Estimates for ideal, clean interfaces

Within surrogate r²SCAN+rVV10, a Pt(111)/GaN(11−20) (wurtzite type) stack (remark: this method failed its lab check) is found to have a W_sep of 2.26 J m-2.
Within surrogate r²SCAN+rVV10, orthorhombic AlO2H(100) with a β-Ta2N(11-2-1) overlayer (remark: this method failed a lab check: work of separation) is found to have a W_sep of 1.19 J m-2.
Within surrogate r²SCAN+rVV10, an Ir(001)/Li3PO4(110) (lithiophosphate type) stack (remark: this method failed a lab check: a work of adhesion's change between two substrates) is found to have a W_sep of 0.66 J m-2.
cubic Ta3Al2C(110) with an AlB2-type YSi2(11-20) overlayer was studied in surrogate r²SCAN+rVV10, where its W_sep equals 2.87 J m-2.
Within surrogate r²SCAN+rVV10, La(001) on Ta-ended TaN(0001) (ε-TaN structure) (remark: this method has passed no lab check, and failed one on pairs that react) is found to have a W_sep of 3.57 J m-2.
hexagonal AlN(0001)A with a hexagonal ZnO(0001)A overlayer was studied in surrogate r²SCAN+rVV10, where its W_sep equals 3.3 J m-2.
Within surrogate r²SCAN+rVV10, orthorhombic TiP2S6(100) with a L12 VIr3(100) overlayer (remark: this method failed a lab check: work of separation) is found to have a W_sep of 2.55 J m-2.
Within surrogate r²SCAN+rVV10, fcc Pd(110) with a cubic LaRh2(111) overlayer is found to have a W_sep of 3.87 J m-2.
P63/mmc Sr(0001) on Fm-3m ZrO2(110) was studied in surrogate r²SCAN+rVV10 (remark: this method failed a lab check: work of separation), where its W_sep equals 1.36 J m-2.
cubic FeCo(110) with a fcc Pd(100) overlayer was studied in surrogate r²SCAN+rVV10, where its W_sep equals 4.19 J m-2.
a Zn(0001)/BaWO4(001) (scheelite type) stack was studied in surrogate r²SCAN+rVV10 (remark: this method failed a lab check: a work of adhesion's change between two substrates), where its W_sep equals 0.34 J m-2.
orthorhombic Sr2Sn(001) with a tetragonal CuAu(110) overlayer was studied in surrogate r²SCAN+rVV10 (remark: this method failed a lab check: work of separation), where its W_sep equals 1.85 J m-2.